At the ML-r²SCAN level, TaIr$_{5}$Ga$_{4}$ (space group P4/mmm, no. 123) shows an estimated band gap of 0.0 eV.